Estimated by a model fitted to DFT

compound & symmetry & system & method & result \\
\hline
wurtzite gallium mononitride & No. 186 & Fe(i)–Cd(Ga) complex & estimated DFT-HSE06 & pair binding energy (Cd(Ga) (q = -1) + Fe(i) (q = +1) -> (Cd(Ga)-Fe(i)) (q = 0), positive = bound) 0.79 eV \\
CuAu-type In0.5Ga0.5As & - & Li(i)–Ca(In) complex, compositionally ordered alloy & estimated DFT-HSE06 & pair binding energy (neutral defects, positive = bound) 1.01 eV \\
β-gallium sesquioxide & No. 12 & N(i)–Li(Ga) complex & ML-predicted DFT-HSE06 & pair binding energy (Li(Ga) (q = -2) + N(i) (q = -1) -> (Li(Ga)-N(i)) (q = -3), positive = bound) -0.57 eV \\
α-Al2O3 & R-3c & Mg on Al's site next to interstitial Co & surrogate DFT-HSE06 & pair binding energy (Mg(Al) (q = -1) + Co(i) (q = +1) -> (Mg(Al)-Co(i)) (q = 0), positive = bound) 0.65 eV \\
cubic scandium sesquioxide & - & Ni(i)–As(Sc) complex & ML-predicted DFT-HSE06 & pair binding energy (As(Sc) (q = -2) + Ni(i) (q = 0) -> (As(Sc)-Ni(i)) (q = -2), positive = bound) 1.49 eV \\
monoclinic hafnium(IV) oxide & No. 14 & F(i)–La(Hf) complex & ML-predicted DFT-HSE06 & pair binding energy (Fermi level at the host's own trapped hole's level, positive = bound) 1.34 eV \\
baddeleyite (zirconium(IV) oxide) & - & Fe(i)–Fe(i) complex & ML-estimated DFT-HSE06 & pair binding energy (Fe(i) (q = +2) + Fe(i) (q = +3) -> (Fe(i)-Fe(i)) (q = +5), positive = bound) -0.78 eV \\
4H-SiC & P63mc & Ag on Si's site next to interstitial F & ML-predicted DFT-HSE06 & pair binding energy (Ag(Si) (q = 0) + F(i) (q = +1) -> (Ag(Si)-F(i)) (q = +1), positive = bound) 1.06 eV \\
InGaZnO4 & P2/m & Hf on In's site next to Na on Zn's site, an ordered alloy & surrogate DFT-HSE06 & pair binding energy (Fermi energy at mid-gap, positive = bound) 0.44 eV \\
α-quartz silicon(IV) oxide & - & Nb(Si)–As(O) complex & ML-estimated DFT-HSE06 & pair binding energy (As(O) (q = +1) + Nb(Si) (q = +1) -> (As(O)-Nb(Si)) (q = +2), positive = bound) 0.32 eV \\
h-BN & P63/mmc & Ag on B's site next to Na on B's site & estimated DFT-HSE06 & pair binding energy (Ag(B) (q = -1) + Na(B) (q = -2) -> (Ag(B)-Na(B)) (q = -3), positive = bound) -0.04 eV \\
zinc-blende indium monophosphide & - & Nb(In)–Mg(In) complex & ML-estimated DFT-HSE06 & pair binding energy (neutral defects, positive = bound) 1.32 eV \\
hafnon (hafnium(IV) silicate) & - & Zr(Si)–Si(O) complex & ML-estimated DFT-HSE06 & pair binding energy (Si(O) (q = -1) + Zr(Si) (q = 0) -> (Si(O)-Zr(Si)) (q = -1), positive = bound) 0.57 eV \\
cubic diamond (carbon) & - & interstitial vanadium complexed with interstitial H & ML-predicted DFT-HSE06 & pair binding energy (H(i) (q = 0) + vanadium(i) (q = +1) -> (H(i)-vanadium(i)) (q = +1), positive = bound) 2.91 eV \\
zinc-blende gallium monoarsenide & - & O(i)–H(i) complex & ML-predicted DFT-HSE06 & pair binding energy (neutral defects, positive = bound) 0.46 eV \\
diamond cubic elemental silicon & - & Zn(Si)–O(Si) complex & estimated DFT-HSE06 & pair binding energy (O(Si) (q = +1) + Zn(Si) (q = -1) -> (O(Si)-Zn(Si)) (q = 0), positive = bound) 2.76 eV \\
wurtzite aluminium nitride & No. 186 & S(N)–Cl(N) complex & estimated DFT-HSE06 & pair binding energy (Cl(N) (q = 0) + S(N) (q = 0) -> (Cl(N)-S(N)) (q = 0), positive = bound) 0.24 eV \\
rhombohedral perovskite lanthanum aluminium oxide & - & Se(O)–O(La) complex & ML-estimated DFT-HSE06 & pair binding energy (O(La) (q = -2) + Se(O) (q = 0) -> (O(La)-Se(O)) (q = -2), positive = bound) 1.83 eV \\
wurtzite zinc monoxide & - & Li(i)–As(O) complex & ML-DFT-HSE06 & pair binding energy (As(O) (q = +1) + Li(i) (q = +1) -> (As(O)-Li(i)) (q = +2), positive = bound) -0.08 eV \\
diamond-cubic Ge & Fd-3m & B on Ge's site next to interstitial Cl & estimated DFT-HSE06 & pair binding energy (neutral defects, positive = bound) 1.3 eV \\
hexagonal La2O3 & P-3m1 & N on O's site next to Si on La's site & ML-DFT-HSE06 & pair binding energy (N(O) (q = +3) + Si(La) (q = +1) -> (N(O)-Si(La)) (q = +4), positive = bound) 1.08 eV \\